Machine-learning estimates, not calculations

{"compound": "hexagonal La2O3", "system": "-2 state of vacancy-assisted C on O sites (with V_O)", "method": "surrogate HSE06", "migration barrier [eV]": 2.28}
{"compound": "Al2O3", "system": "Sb interstitial [+1], corundum", "method": "ML-r2SCAN", "energy barrier for diffusion (excluding formation) [eV]": 2.05}
{"compound": "AlAs", "system": "Au_i with charge +1, zinc-blende", "method": "surrogate HSE06", "migration energy [eV]": 0.41}
{"compound": "polar orthorhombic HfO2", "system": "+1 state of mobile interstitial In", "method": "surrogate r2SCAN", "migration enthalpy [eV]": 1.7}
{"compound": "TiSi2", "space_group": "Fddd", "system": "vacancy-mediated Te_Si (V_Si partner), C54", "method": "surrogate r2SCAN", "migration barrier [eV]": 1.18}
{"compound": "GaAs", "system": "C in interstitial configuration in the -1 charge state, zinc-blende", "method": "surrogate HSE06", "migration enthalpy [eV]": 1.01}
{"compound": "Ge", "space_group": "Fd-3m", "system": "+1 state of Ni(i), diamond-cubic", "method": "ML-estimated HSE06", "kinetic barrier to long-range diffusion [eV]": 0.2}
{"compound": "Co", "space_group": "P63/mmc", "system": "Ni_Co with a neighbouring V_Co, hcp", "method": "ML-estimated r2SCAN", "migration barrier [eV]": 0.81}
{"compound": "YOF", "space_group": "R-3m", "system": "Na interstitial, q = +1, rhombohedral", "method": "ML-estimated HSE06", "migration barrier [eV]": 1.57}
{"compound": "LiTaO3", "space_group": "R3c", "system": "nickel migration by the interstitial mechanism, rhombohedral, charge +3", "method": "ML-predicted r2SCAN", "rate-limiting migration barrier [eV]": 2.18}
{"compound": "TiN", "space_group": "Fm-3m", "system": "yttrium hopping via vacancies, rock-salt, on Ti's site, paired with a vacancy of Ti", "method": "ML-estimated r2SCAN", "hopping barrier for long-range diffusion [eV]": 3.91}
{"compound": "β-Ga2O3", "system": "+4 state of Ni on Ga moving with a neighbouring V_Ga", "method": "ML-predicted HSE06", "migration enthalpy [eV]": 2.87}
{"compound": "quartz-type GeO2", "system": "N on O moving with a neighbouring V_O in charge state +3", "method": "ML-estimated r2SCAN", "migration barrier [eV]": 2.43}
{"compound": "Pt", "space_group": "Fm-3m", "system": "La on the Pt site paired with a Pt vacancy, fcc", "method": "surrogate r2SCAN", "energy barrier for diffusion (excluding formation) [eV]": 2.02}
{"compound": "BN", "system": "vacancy-mediated Cl_N (V_N partner) with charge +1, zinc-blende", "method": "surrogate HSE06", "migration barrier [eV]": 7.7}
{"compound": "orthorhombic NiSi", "system": "diffusing H interstitials", "method": "surrogate r2SCAN", "diffusion barrier [eV]": 0.45}
{"compound": "silicon", "system": "Cu_Si with a neighbouring V_Si, q = -1", "method": "ML-estimated HSE06", "migration energy [eV]": 1.36}
{"compound": "wurtzite BeO", "system": "N in interstitial configuration carrying total charge +3", "method": "ML-estimated HSE06", "migration barrier [eV]": 2.23}
{"compound": "SiO2", "space_group": "P3221", "system": "mobile interstitial Br carrying total charge -1, α-quartz", "method": "ML-r2SCAN", "long-range migration barrier [eV]": 0.27}
{"compound": "zircon, ZrSiO4", "system": "interstitially diffusing Zn in charge state 0", "method": "estimated HSE06", "migration barrier [eV]": 0.39}
{"compound": "zinc-blende GaSb", "system": "interstitial F atoms in charge state -1", "method": "surrogate HSE06", "migration energy [eV]": 0.96}
{"compound": "SiGe, ordered as zinc blende (the real alloy is random)", "system": "diffusing S interstitials carrying total charge +2", "method": "ML-HSE06", "migration barrier [eV]": 1.47}
{"compound": "zinc-blende ZnSe", "system": "0 state of S on Se moving with a neighbouring V_Se", "method": "ML-r2SCAN", "migration barrier [eV]": 2.23}
{"compound": "ZnO", "space_group": "P63mc", "system": "Zn-site As with an adjacent Zn vacancy in the +1 charge state, wurtzite", "method": "estimated r2SCAN", "diffusion barrier [eV]": 2.08}
{"compound": "GaP", "space_group": "F-43m", "system": "substitutional C on the P sublattice diffusing with a P vacancy in the -2 charge state, zinc-blende", "method": "ML-predicted HSE06", "migration enthalpy [eV]": 2.67}
{"compound": "Ni", "system": "Ba_Ni–V_Ni complex, fcc", "method": "ML-r2SCAN", "rate-limiting migration barrier [eV]": 1.79}
{"compound": "orthorhombic Si2N2O", "system": "vacancy-assisted C on N sites (with V_N) with charge +2", "method": "ML-r2SCAN", "migration barrier [eV]": 3.98}
{"compound": "CaF2", "space_group": "Fm-3m", "system": "interstitial Pt diffusion, fluorite-type, charge +1", "method": "ML-estimated r2SCAN", "activation energy for migration [eV]": 1.66}
{"compound": "SiC", "space_group": "P63mc", "system": "S hopping via vacancies, 4H, on C's site, paired with a vacancy of C, charge +2", "method": "estimated HSE06", "energy barrier for diffusion (excluding formation) [eV]": 4.8}
{"compound": "orthorhombic YF3", "system": "Fe_int in the +1 charge state", "method": "ML-estimated r2SCAN", "activation energy for migration [eV]": 1.1}
{"compound": "InGaAs2", "space_group": "P-4m2", "system": "W_int in the +4 charge state, ordered zinc-blende", "method": "ML-predicted r2SCAN", "migration barrier [eV]": 1.45}
{"compound": "C", "space_group": "Fd-3m", "system": "W in interstitial configuration, q = +1, diamond-cubic", "method": "ML-r2SCAN", "diffusion barrier [eV]": 3.2}